Surrogate-model predictions for possibly hypothetical materials (not first-principles results).

We ran ML-r2SCAN with HSE06's shift on amorphous SiSrBOxNy (Si:Sr:B = 70:26:4, O:N = 20:80) (remark: a learned potential made the glass; this method failed a lab check) and found that its predicted Tauc gap is 4.28 eV.
We ran ML-r2SCAN+rVV10 on Zn2Sr2As3 (space group C2/m) and found that its mean electron effective mass is 0.30 m_e.
When N3S2O7 (space group P-1) is calculated with ML-r2SCAN meta-GGA, the formation energy is -0.58 eV/atom.
We ran ML-r2SCAN meta-GGA on Ti8ErSi2Te4S (space group I-43m) and found that its plasma frequency is 1.76 eV.
We ran ML-r2SCAN+U on Mg3Fe2Te5 (space group Cmmm) and found that its mean electron effective mass is 4.7 m_e.
We ran ML-r2SCAN meta-GGA on Sc4SbAs3O16 (space group I41md) and found that its electronic permittivity by r2SCAN is 4.20.
We ran ML-r2SCAN meta-GGA on amorphous Sb0.5Te0.23S0.27 (remark: a learned potential made the glass) and found that its static dielectric constant is 36.5.
When the (110) surface plane of Zn4SiN4 (space group Pc) (from the bulk band edges) is calculated with ML-r2SCAN meta-GGA, the ionization energy is 4.73 eV.
We ran ML-r2SCAN+U on CoCa2AsO6 (space group P21/c) and found that its predicted band gap is 1.64 eV.
We ran ML-r2SCAN with HSE06 band edges on a sulfur monovacancy in W4NiS8 (space group R3m) (remark: further charges may be stable) and found that its transition level above valence band (0/-1) is 0.83 eV.
When amorphous Y0.19Si0.61H0.2 (ρ = 1.885 g/cm³) is calculated with ML-r2SCAN meta-GGA (remark: a learned potential made the glass), the static dielectric constant is 14.3.
We ran ML-HSE06 + spin-orbit coupling on GaAs0.1875P0.8125/Al0.5Ga0.5As0.25P0.75 on InP(001) (remark: this method failed a lab check) and found that its electron barrier from the first layer into the second is 0.04 eV.
We ran ML-r2SCAN+U on MoV3HfSr2O9 (space group C2) and found that its bulk modulus is 149 GPa.
When TiSi (space group I4/m) is calculated with ML-PBEsol + spin-orbit coupling, the phonon-limited resistivity at 300 K is 37.2 μΩ cm.
We ran ML-r2SCAN+rVV10 with HSE06 band edges on trigonal PbSb2O6(11-20) with a rhombohedral RbTmS2(0001) overlayer (remark: 4f levels left out) and found that its valence offset (film less substrate) is 2.61 eV.
When an In0.6875Al0.25Ga0.0625As0.5P0.5/InxAl1−xP (x = 0.75) heterostructure on InP(110) is calculated with ML-HSE06 + spin-orbit coupling (remark: this method failed a lab check), the hole barrier from the first layer into the second is 0.19 eV.
We ran ML-r2SCAN meta-GGA on amorphous Sn42Se47N11 (remark: a learned potential made the glass) and found that its static dielectric constant is 29.3.
When TcCu2KCl8 (space group P-1) is calculated with ML-r2SCAN+rVV10, the formation energy is -1.12 eV/atom.
We ran ML-r2SCAN+rVV10 on tetragonal BaTiO3(110) deposited on cubic Gd2O3(110) (remark: this method failed a lab check) and found that its work of separation is 1.54 J/m².
We ran ML-r2SCAN+U on IrCo2O4 (space group P-3m1) and found that its formation energy is -0.97 eV/atom.
When amorphous Ag78W15Zn7 oxide is calculated with ML-r2SCAN with HSE06's shift (remark: a learned potential made the glass; this method failed a lab check), the predicted Tauc gap is 2.36 eV.
We ran ML-r2SCAN+rVV10 on the Ti-terminated Ti2SnC(0001) (211 MAX structure)–K(110) interface (remark: this method failed a lab check) and found that its work of separation is 1.14 J/m².
When a Mo3Ga contact to Ge(110) is calculated with ML-r2SCAN meta-GGA, the interface energy is 1.36 J/m².
When the (10-1) surface plane of ordered NiGe0.5Si0.5 (space group P21/m) is calculated with ML-r2SCAN+rVV10, the work function is 4.81 eV.
We ran ML-HSE06 + spin-orbit coupling on In0.8125Al0.1875As0.8125Sb0.1875/In0.375Al0.625As0.3125Sb0.6875 on In0.55Ga0.45As(001) (remark: this method failed a lab check) and found that its hole barrier from the first layer into the second is -0.23 eV.
We ran ML-r2SCAN+rVV10 with HSE06 band edges on the BeO(11−20) (wurtzite structure)–Ag(111) interface and found that its electron barrier is 4.98 eV.
We ran ML-r2SCAN meta-GGA on CoFe3In4Ta4Se12 (space group P-3m1) and found that its plasma frequency is 1.19 eV.
When LaYTl4PdS7 (space group P-1) is calculated with ML-r2SCAN+rVV10, the formation energy is -1.12 eV/atom.
We ran ML-r2SCAN meta-GGA on a neutral silver monovacancy in Sc2Ag2GeO6 (space group C2/m) (at the Ag-rich extreme) and found that its formation energy is 1.47 eV.
We ran ML-r2SCAN+rVV10 with HSE06 band edges on Fe on Mg's site in Mg2Cd3Se5 (space group I-4m2) (remark: further charges may be stable) and found that its transition level above valence band (0/-1) is 2.64 eV.
When a selenium antisite on the cerium site in CeFrSe2 (space group R-3m) is calculated with ML-HSE06 hybrid DFT (remark: further charges may be stable), the transition level above valence band (+1/0) is 0.58 eV.
We ran ML-r2SCAN with HSE06 band edges on vanadium on the lanthanum site in Zr2La2O7 (space group C2/m) (at the chemical potential limit most favorable to the defect) (remark: further charges may be stable) and found that its formation energy with Fermi level in mid gap is 1.16 eV.